Rough figures, taken from calculations and perturbed at random

We ran approximate HSE06 on a complex of substitutional germanium on the aluminum site and substitutional magnesium on the aluminum site in sapphire (aluminium oxide) (remark: some electrons of Ge_Al–Mg_Al(-3) may be the host's own) and found that its transition level above valence band (-2/-3) is 7.56 eV.
When a germanium–silicon divacancy in zincblende SiGe (modeled as an ordered alloy) is calculated with approximate HSE06 (remark: v_Ge–v_Si(0) can rearrange into a lower defect; v_Ge–v_Si can rearrange into a lower defect), the transition level above valence band (+1/0) is 0.68 eV.
When a complex of substitutional boron on the aluminum site and substitutional magnesium on the aluminum site in aluminium nitride is calculated with approximate HSE06, the transition level above valence band (+1/0) is -0.2 eV.
We ran approximate HSE06 on a complex of a substitutional phosphorus dopant and a substitutional antimony dopant in elemental silicon and found that its transition level above valence band (+1/0) is 1.08 eV.
When a complex of substitutional gallium on the hafnium site and an interstitial hydrogen atom in hafnium zirconate (space group Pc) (modeled as an ordered alloy) is calculated with approximate HSE06, the transition level above valence band (+1/0) is 0.51 eV.
When a complex of substitutional tin on the hafnium site and an interstitial fluorine atom in baddeleyite-type hafnium dioxide is calculated with approximate HSE06 (remark: Sn_Hf–F_i can rearrange into a lower defect), the transition level above valence band (-1/-3) is 4.57 eV.
We ran approximate HSE06 on a complex of substitutional chlorine on the carbon site and substitutional nitrogen on the carbon site in 4H-carborundum and found that its transition level above valence band (0/-1) is 2.47 eV.
When a complex of substitutional tungsten on the indium site and a gallium vacancy in indium gallium zinc oxide (space group P2/m) (modeled as an ordered alloy) is calculated with approximate HSE06 (remark: W_In–v_Ga can rearrange into a lower defect), the transition level above valence band (+2/+1) is 0.27 eV.
When a complex of substitutional silver on the zinc site and substitutional aluminum on the zinc site in zincblende zinc(II) sulfide (space group F4̄3m) is calculated with approximate HSE06, the transition level above valence band (+1/0) is 0.79 eV.
When a complex of a substitutional phosphorus dopant and an interstitial hydrogen atom in germanium is calculated with approximate HSE06 (remark: at or just beyond a band edge in HSE06), the transition level above valence band (+2/0) is -0.42 eV.
We ran approximate HSE06 on a complex of substitutional boron on the silicon site and antisite nitrogen on the oxygen sublattice in sinoite (disilicon dinitride oxide) and found that its transition level above valence band (-1/-2) is 3.59 eV.
When B on N's site next to Mg on B's site in h-BN (space group P63/mmc) is calculated with approximate HSE06 (remark: B_N–Mg_B(-3) has rearranged away from the named sites; B_N–Mg_B(-3) may not be converged), the transition level above valence band (-1/-3) is 5.06 eV.